{"formula": "Cd₂(TaO₄)F", "sg": "C2/c", "xc": "ML-r2SCAN + spin-orbit coupling", "VB spin splitting [meV]": 0.00}